Estimates from a network trained on simulations for possibly hypothetical materials (not first-principles results)

Task: estimate the ML-r²SCAN+rVV10 result for Al2 As4 Be1 Sn1 (space group I-4).
Answer: E_coh per atom 3.80 eV/atom

Q: What does ML-r2SCAN give for Cr1 O6 Yb2 (space group C2/c)?
A: The E_coh per atom is 5.62 eV/atom.

Q: What does ML-r2SCAN give for Lu2MgPtO6 (space group P21/c)?
A: The E_coh per atom is 6.07 eV/atom.

Q: What does ML-r2SCAN give for Al1 F7 Hf1 (space group P21/c)?
A: The E_coh per atom is 5.75 eV/atom.

Q: What does ML-r2SCAN give for B6 Mn2 N5 Sc7 Sn2 Zr1 (space group I4mm)?
A: The E_coh per atom is 5.96 eV/atom.

Task: estimate the ML-r²SCAN+rVV10 result for NiSc2Te2F4 (space group Cmcm).
Answer: E_coh per atom 5.16 eV/atom

Q: What does ML-r2SCAN give for UZr2C3 (space group P-3m1)?
A: The E_coh per atom is 7.45 eV/atom.

Q: What does ML-r2SCAN give for Cs2 O1 Rb4 (space group I4/mmm)?
A: The E_coh per atom is 1.77 eV/atom.

Q: What does ML-r2SCAN give for Fe3 H11 Mn8 Mo7 (space group P4/mmm)?
A: The E_coh per atom is 3.69 eV/atom.

Q: What does ML-r2SCAN give for N3 Ti2 (space group C2/m)?
A: The E_coh per atom is 6.19 eV/atom.

Task: estimate the ML-r2SCAN result for Ca1 N1 Na1 (space group Pnma).
Answer: E_coh per atom 3.18 eV/atom

Q: What does ML-r2SCAN give for Bi1 N2 Th2 (space group I4/mmm)?
A: The E_coh per atom is 6.42 eV/atom.